- film of crystalline Mo₃ScN₄ on a-Al₂O₃, interfacial oxygen 2 nm⁻²: ML-r2SCAN (remark: a learned potential made the glass; this method failed a lab check) effective work function 4.41 eV
- crystalline HfPdN2 on amorphous Al2O3: ML-r2SCAN (remark: a learned potential made the glass; this method failed a lab check) effective work function 4.21 eV
- crystalline Ti3HfN4 on amorphous ZrO2: ML-r2SCAN (remark: a learned potential made the glass; this method failed a lab check) effective work function 3.60 eV
- film of crystalline NbZrC₂ on a-ZrO₂, interfacial oxygen 4.5 nm⁻²: ML-r2SCAN (remark: a learned potential made the glass; this method failed a lab check) effective work function 3.58 eV
- film of Be₃W on a-ZrO₂: ML-r2SCAN (remark: a learned potential made the glass; this method failed a lab check) effective work function 3.82 eV
- SrCu on amorphous Al2O3: ML-r2SCAN (remark: a learned potential made the glass; this method failed a lab check) effective work function 3.30 eV
- CdMo on amorphous SiO2: ML-r2SCAN (remark: a learned potential made the glass; this method failed a lab check) effective work function 3.81 eV
- film of TlHf on a-HfO₂: ML-r2SCAN (remark: a learned potential made the glass; this method failed a lab check) effective work function 3.57 eV
- Ru3Fe on amorphous Al2O3 with 7 O/nm² between them: ML-r2SCAN (remark: a learned potential made the glass; this method failed a lab check) effective work function 5.79 eV
- crystalline Ta3NbC4 on amorphous ZrO2: ML-r2SCAN (remark: a learned potential made the glass; this method failed a lab check) effective work function 3.91 eV
- film of crystalline Hf₃Nb on a-Al₂O₃, interfacial oxygen 2 nm⁻²: ML-r2SCAN (remark: a learned potential made the glass; this method failed a lab check) effective work function 3.68 eV
- film of TaLu on a-HfO₂: ML-r2SCAN (remark: a learned potential made the glass; this method failed a lab check) effective work function 3.33 eV